Machine-learning estimates for real and hypothetical materials.

We ran ML-r2SCAN and r2SCAN+rVV10 on ordered Mg0.75Hg0.25S in P-43m and found that its lattice contribution to the static dielectric constant is 3.76.
We ran ML-r2SCAN+rVV10 on a Mg(0001)/scheelite-structured PbWO4(001) stack and found that its metal–substrate distance is 1.66 angstrom.
When Rb2ReCl5F in Cm is calculated with ML-r2SCAN+U shifted to the HSE06 gap, the photovoltaic efficiency limit of a 0.5 μm film from direct optical transitions is 1.5 %.
When Zr3Pd2 in I4/mmm is calculated with ML-DFT-r2SCAN, the ε″ (interband, 0.5 eV) is 74.
When Ga23B2As12P11 in Cm is calculated with ML-DFT-HSE06, the predicted E_gap with SO coupling is 1.37 eV.
When Ca5MgIn2Te8S in I-42m is calculated with ML-r2SCAN+rVV10, the elastic stiffness C11 is 50 GPa.
When SrPdZn2Si in I4mm is calculated with ML-DFT-r2SCAN, the bulk-to-shear modulus ratio is 2.42.
When Pd6Pt5Zn in Cmmm is calculated with ML-DFT-r2SCAN, the R(650 nm) is 76.0 %.
When VIr4 in Cmce is calculated with ML-DFT-r2SCAN, the elastic stiffness C12 is 225 GPa.
When VNiRhAl in F-43m is calculated with ML-DFT-r2SCAN, the reflectivity at the dip wavelength is 46.4 %.
When C13H21Cl2Rh in P-1 is calculated with ML-r2SCAN+rVV10 shifted to the HSE06 gap, the threshold energy for direct absorption of 1 per micrometer is 3.90 eV.
We ran ML-DFT-r2SCAN on Y3Zn4In4Si3 in C2/m and found that its elastic stiffness C11 is 127 GPa.